Surrogate-model predictions for real and hypothetical materials.

When Sr-terminated orthorhombic perovskite-structured SrSnO3 (010) with a Be (0001) overlayer is calculated with ML-r2SCAN+rVV10 with HSE06 band edges, the n-type Schottky barrier is 0.35 eV.